Throughout this document, values are a machine-learned model's estimates of what the named functional would produce, not calculations or measurements. Some random noise has been added.

Within ML-HSE06, the capture energy (drop in energy on adding one neutral interstitial to the neutral cluster) for Au at an interstitial site bound to a vacancy with three N on neighbouring lattice sites in Ge (Fd-3m) comes to 3.5 eV.
The short answer is that the ML-HSE06 capture energy (drop in energy on adding one neutral interstitial to the neutral cluster) for the Nb interstitial held at the GaV cluster in germanium is 2.64 eV.
What does ML-HSE06 give for the pairwise binding energy of a pair of adjacent defects in Ge comprising a single Ag interstitial and the Co_i defect (remark: all defects neutral)? 1.0 eV.
The value we adopt for the ML-HSE06 pair binding strength (energy by which the neutral pair lies below its separate neutral constituents) of an interstitial Ag atom directly beside the Zr interstitial in germanium is 1.03 eV.
The ML-HSE06 prediction for the defect-defect binding energy of Ge containing substitutional Cl and a single Li atom replacing Ge as nearest neighbours (remark: all defects neutral) is 2.63 eV.
Based on ML-HSE06, the overall binding energy for a vacancy with one C and one Sb on neighbouring lattice sites in silicon (remark: all defects neutral) is estimated at 2.07 eV.
Note that the ML-HSE06 binding energy for the nearest-neighbour pair of one Pd atom in an interstitial position and the Ti_i defect in Si (Fd-3m) (remark: all defects neutral) is about 1.4 eV.
Note on interstitial Ni held at the dopant-decorated vacancy S2V in germanium: sequential binding energy (energy with which the preformed neutral cluster holds one further neutral interstitial) with ML-HSE06 is about 2.5 eV.
Method: ML-HSE06; property: interstitial trapping energy; structure: interstitial Li trapped by a complex of one vacancy and two As on adjoining lattice sites in silicon (remark: all defects neutral); value: about 1.9 eV.
ML-HSE06 predicts the pair dissociation energy (energy needed to split the neutral pair into isolated neutral defects) for germanium with an interstitial Mn atom sitting right next to vanadium at an interstitial site to be 2.4 eV.
For reference, the ML-HSE06 neutral complex binding energy for a single Hf atom replacing Ge and substitutional N on the Si site in adjacent positions in the SiGe lattice is 2.8 eV.
The ML-HSE06 result for the interstitial detachment energy (cost of moving the added interstitial far from the cluster, all species neutral) of an interstitial Au atom bound to the dopant-decorated vacancy SiV in germanium is 5.2 eV.
For a single Zr interstitial with an extra Sc atom between lattice sites as its nearest neighbour in silicon, the neutral-pair binding energy expected from ML-HSE06 is 1.3 eV.
The pairing energy (isolated neutral defects minus neutral pair, positive if bound) obtained with ML-HSE06 for SiGe (F-43m) with a single O atom replacing Si sitting right next to H occupying one Ge site is about 2.58 eV.
The ML-HSE06 prediction for the defect-pair binding energy (all species neutral, positive for attraction) of the nearest-neighbour configuration of the Br-on-Si substitution and interstitial O in SiGe, ordered as zinc blende (the real alloy is random) is 1.0 eV.
In the case of the Y_Si substitutional defect and one Nb atom in an interstitial position in adjacent positions in the SiGe, ordered as zinc blende (the real alloy is random) lattice, the pair binding energy (neutral charge states, negative if unbound) from ML-HSE06 is 2.03 eV.
Our ML-HSE06 estimate of the trapping energy (energy released when the neutral cluster binds one more neutral interstitial) for the vacancy-centred NV cluster in germanium after capturing S at an interstitial site is 3.7 eV.
Result for germanium with the N_i defect sitting right next to Cr on a host lattice site (remark: all defects neutral), ML-HSE06 level, defect-defect binding energy: about 2.6 eV.
